Estimated by a model fitted to DFT

* cubic Ca₃SnO (100) covered by cubic ZrN (100): ML-r²SCAN+rVV10 (remark: this method failed a lab check: work of separation) work of separation 0.86 J/m²
* hexagonal LaGa₂ (0001) covered by cubic SrPd₂ (111): ML-r²SCAN+rVV10 work of separation 2.04 J/m²
* film of La (001) on MgF₂ (101): ML-r²SCAN+rVV10 (remark: this method failed a lab check: a work of adhesion's change between two substrates) work of separation 0.71 J/m²
* rhombohedral Sb₂TeSe₂ (0001) covered by fcc Pt (111): ML-r²SCAN+rVV10 (remark: this method failed a lab check: work of separation) work of separation 1.34 J/m²
* pyrochlore Bi₂Ru₂O₇ (111) covered by bcc V (111): ML-r²SCAN+rVV10 work of separation 5.15 J/m²
* Ruddlesden-Popper Ca₃Ti₂O₇ (100) covered by cubic SrN₂O₆ (100): ML-r²SCAN+rVV10 work of separation 0.52 J/m²
* R-3m MoB2(10-11) on C2/m BiSe2(100): ML-r²SCAN+rVV10 (remark: this method failed a lab check: work of separation) work of separation 2.67 J/m²
* AlB2-type YSi₂ (11-20) covered by hexagonal NbSi₂ (0001): ML-r²SCAN+rVV10 work of separation 2.35 J/m²
* rhombohedral RbNdSe₂ (10-11) covered by β-Mo₂N (001): ML-r²SCAN+rVV10 (remark: this method failed a lab check: work of separation) work of separation 0.93 J/m²
* α2-Ti₃Al (0001) covered by tetragonal Ba₂Nb₅O₉ (001): ML-r²SCAN+rVV10 work of separation 2.27 J/m²
* film of TiAl (101) on OsO₂ (101): ML-r²SCAN+rVV10 (remark: this method has passed no lab check, and failed one on pairs that react) work of separation 4.78 J/m²
* fcc Pt (110) covered by hexagonal Hf₅Si₃ (10-11): ML-r²SCAN+rVV10 work of separation 5.78 J/m²
* Fm-3m LaSb(100) on I4/mmm MoSi2(101): ML-r²SCAN+rVV10 work of separation 1.62 J/m²
* tetragonal Hf₅Te₄ (110) covered by tetragonal Y₂BiO₂ (001): ML-r²SCAN+rVV10 work of separation 1.49 J/m²
* C15 MgCu₂ (100) covered by monoclinic NbAs₂ (20-1): ML-r²SCAN+rVV10 work of separation 2.26 J/m²
* I4/mcm V5Si3(101) on Cmcm InI(001): ML-r²SCAN+rVV10 (remark: this method failed a lab check: work of separation) work of separation 1.39 J/m²
* cubic Sc₃InN (110) covered by tetragonal Nb₅Ge₃ (110): ML-r²SCAN+rVV10 work of separation 2.5 J/m²
* monoclinic CuAl (001) covered by orthorhombic YSi (010): ML-r²SCAN+rVV10 work of separation 2.63 J/m²
* tetragonal FePd (001) covered by hcp Lu (0001): ML-r²SCAN+rVV10 work of separation 4.07 J/m²
* R-3m Bi(01-15) on P-3m1 Er2O2Se(0001): ML-r²SCAN+rVV10 (remark: this method failed a lab check: work of separation) work of separation 0.36 J/m²
* α-GaGeTe (0001) covered by C15 ScNi₂ (111): ML-r²SCAN+rVV10 (remark: this method failed a lab check: work of separation) work of separation 1.19 J/m²
* rhombohedral AgScO₂ (0001) covered by bcc Mo (110): ML-r²SCAN+rVV10 (remark: this method failed a lab check: work of separation) work of separation 2.2 J/m²
* P63/mmc NiAs(10-11) on Fm-3m Ni(100): ML-r²SCAN+rVV10 work of separation 3.59 J/m²
* cubic GeTe (110) covered by tetragonal NbP (001): ML-r²SCAN+rVV10 (remark: this method failed a lab check: work of separation) work of separation 2.7 J/m²
* tetragonal Ti₄O₅ (101) covered by bcc W (100): ML-r²SCAN+rVV10 work of separation 4.75 J/m²
* P63/mmc Ta4AlC3(0001) on Fm-3m Au(111): ML-r²SCAN+rVV10 work of separation 3.92 J/m²
* c-BN (100) covered by rock-salt KI (100): ML-r²SCAN+rVV10 work of separation 0.32 J/m²
* cubic Rb₂SnCl₆ (111) covered by rhombohedral RbLaO₂ (0001): ML-r²SCAN+rVV10 work of separation 0.34 J/m²
* R-3m Sr2NI(10-11) on R-3c Al2O3(11-23): ML-r²SCAN+rVV10 work of separation 1.01 J/m²
* rhombohedral Al₂O₃ (01-12) covered by tetragonal BaWO₄ (112): ML-r²SCAN+rVV10 work of separation 1.2 J/m²
* tetragonal Sn (101) covered by L10 NbIr (101): ML-r²SCAN+rVV10 work of separation 2.96 J/m²
* P21212 Pd7Se4(010) on P42/mnm TiO2(101): ML-r²SCAN+rVV10 (remark: this method failed a lab check: work of separation) work of separation 0.8 J/m²